Machine-learning estimates, not calculations

β-YSF(0001)/tetragonal PdSe(100) interface by ML-estimated r2SCAN+rVV10 -> work of separation 0.39 J m⁻²
orthorhombic IrGe(001)/tetragonal TiAl₃(101) interface by ML-estimated r2SCAN+rVV10 -> work of separation 3.52 J m⁻²
orthorhombic BaPd(010)/cubic CoSi₂(111) interface by ML-estimated r2SCAN+rVV10 -> work of separation 1.58 J m⁻²
chalcopyrite MgGeAs₂(110)/trigonal CaMg₂Sb₂(0001) interface by ML-estimated r2SCAN+rVV10 -> work of separation 0.7 J m⁻²
P4/mmm CoPt(001) on P-421c Pd4S(100) by ML-estimated r2SCAN+rVV10 -> work of separation 3.75 J m⁻²
cubic Rb₂TeCl₆(100)/tetragonal SrO₂(001) interface by ML-estimated r2SCAN+rVV10 -> work of separation 0.19 J m⁻²
cubic Rb₂SnCl₆(111)/hexagonal CaAgAs(0001) interface by ML-estimated r2SCAN+rVV10 -> work of separation 0.87 J m⁻²
Au(001)/B-type pentoxide-structured Ta₂O₅(111) interface by ML-estimated r2SCAN+rVV10 (remark: this method failed a lab check: a work of adhesion's change between two substrates) -> work of separation 0.57 J m⁻²
I4/mcm CuAl2(110) on P-6m2 MoC(11-20) by ML-estimated r2SCAN+rVV10 -> work of separation 3.42 J m⁻²
cubic KHgF₃(110)/perovskite YScO₃(100) interface by ML-estimated r2SCAN+rVV10 -> work of separation 1.94 J m⁻²
C15 ZrW₂(110)/cubic KCl(110) interface by ML-estimated r2SCAN+rVV10 (remark: this method failed a lab check: work of separation) -> work of separation 0.76 J m⁻²
tetragonal Hf₃Te₂(001)/tetragonal Sr₃Ti₂O₇(001) interface by ML-estimated r2SCAN+rVV10 (remark: this method failed a lab check: work of separation) -> work of separation 0.38 J m⁻²
hexagonal Nb₂AlC(0001)/tetragonal Rb₂CaH₄(001) interface by ML-estimated r2SCAN+rVV10 (remark: this method failed a lab check: work of separation) -> work of separation 0.66 J m⁻²
orthorhombic Pd₂B(010)/orthorhombic BaCl₂(100) interface by ML-estimated r2SCAN+rVV10 (remark: this method failed a lab check: work of separation) -> work of separation 0.76 J m⁻²
cubic ZrC(100)/ferroelectric orthorhombic ZrO₂(100) interface by ML-estimated r2SCAN+rVV10 (remark: this method failed a lab check: work of separation) -> work of separation 1.9 J m⁻²
cubic MgPd(111)/cubic GaN(110) interface by ML-estimated r2SCAN+rVV10 (remark: this method failed a lab check: work of separation) -> work of separation 1.93 J m⁻²
fcc Rh(100)/cubic Ba₃SnO(111) interface by ML-estimated r2SCAN+rVV10 -> work of separation 2.85 J m⁻²
R3m GeTe(11-20) on I-42d CuAlTe2(103) by ML-estimated r2SCAN+rVV10 -> work of separation 0.45 J m⁻²
Ir(001)/ilmenite-structured ZnTiO₃(10−14) interface by ML-estimated r2SCAN+rVV10 (remark: this method failed a lab check: a work of adhesion's change between two substrates) -> work of separation 1.54 J m⁻²
monoclinic ZnAs₂(100)/cubic AlP(110) interface by ML-estimated r2SCAN+rVV10 -> work of separation 0.49 J m⁻²
tetragonal MnGa(001)/tetragonal Pr₂O₂Te(101) interface by ML-estimated r2SCAN+rVV10 (remark: this method failed a lab check: work of separation) -> work of separation 1.18 J m⁻²
fcc Rh(100)/perovskite KMgH₃(100) interface by ML-estimated r2SCAN+rVV10 (remark: this method failed a lab check: work of separation) -> work of separation 1.15 J m⁻²
bcc Li(100)/rhombohedral NiTiO₃(10-11) interface by ML-estimated r2SCAN+rVV10 (remark: this method failed a lab check: work of separation) -> work of separation 1.87 J m⁻²
hexagonal CuS(0001)/tetragonal Mo₃B₂(100) interface by ML-estimated r2SCAN+rVV10 -> work of separation 4.28 J m⁻²
Rh(001) on O-ended PtCoO2(01−11) (delafossite structure) by ML-estimated r2SCAN+rVV10 (remark: this method has passed no lab check, and failed one on pairs that react) -> work of separation 2.83 J m⁻²
tetragonal TiAl(110)/β′-NbRu(101) interface by ML-estimated r2SCAN+rVV10 -> work of separation 3.99 J m⁻²
Y(0001)/molybdenum disilicide-structured MoSi₂(101) interface by ML-estimated r2SCAN+rVV10 (remark: this method has passed no lab check, and failed one on pairs that react) -> work of separation 3.42 J m⁻²
orthorhombic TiGe₂(001)/tetragonal LuPO₄(110) interface by ML-estimated r2SCAN+rVV10 (remark: this method failed a lab check: work of separation) -> work of separation 0.61 J m⁻²
C15 LuIr₂(110)/fcc Co(110) interface by ML-estimated r2SCAN+rVV10 -> work of separation 3.66 J m⁻²
cubic ZrC(100)/L12 NbRh₃(100) interface by ML-estimated r2SCAN+rVV10 -> work of separation 3.48 J m⁻²
Pm-3m PrCd(110) on Pnma NiGe(001) by ML-estimated r2SCAN+rVV10 -> work of separation 2.42 J m⁻²
tetragonal TiGa₃(001)/cubic LiZn(100) interface by ML-estimated r2SCAN+rVV10 -> work of separation 2 J m⁻²